Surrogate-model predictions

Calculations on Pb(111) on Hf-ended SrHfO3(010) (orthorhombic perovskite structure) with estimated r²SCAN+rVV10 (remark: this method failed a lab check: a work of adhesion's change between two substrates) yield a work of separation of 0.6 J/m².